Neural-network predictions for known or invented materials (not first-principles results):

Calculations on amorphous Tm0.7Er0.3O1.29N0.14 in contact with 4H-SiC with ML-r2SCAN with hybrid band edges (remark: a learned potential made the glass; this method failed a lab check; 4f levels left out) yield a conduction-edge offset (Tm0.7Er0.3O1.29N0.14 minus 4H-SiC) of 0.00 eV. With ML-RPBE, we obtain for the Ni5Al3(100) surface [Cmmm, orthorhombic] a RPBE ΔE_ads(*S) of -1.92 eV. With an ML model of a dielectric-dependent hybrid with spin–orbit coupling, we obtain for La0.5Y0.5GaO3/BaHf0.75Ti0.25O3 on BaSnO3(001) (remark: this method failed a lab check) a valence-band offset (La0.5Y0.5GaO3 minus BaHf0.75Ti0.25O3) of 0.14 eV. With ML-r2SCAN+rVV10, we obtain for glassy Si0.48Ca0.28B0.24O1.6 (remark: a learned potential made the glass) a material density of 2.50 g/cm³. With ML-r2SCAN+D4, we obtain for Pa2Zr2C3Cl2 [P-3m1, trigonal] an estimated bandgap of 0.00 eV. Calculations on the (102) surface of NaSb5Te8 [P2/m] with an ML model of the study of adsorption in HSE06+D4 (starting from r2SCAN's structures) yield a CO adsorption energy (HSE06+D4) of -0.26 eV. Calculations on Mg substituting for Ga in GaGeSe3 [P-31m, trigonal] with ML-DFT-HSE06 (remark: further charges may be stable) yield a charge-state transition level (+1/0) referenced to the VBM of 0.19 eV. With ML-DFT-r2SCAN, we obtain for the In3O2F5(011) surface [Pnma, orthorhombic] a VBM depth below vacuum of 7.76 eV.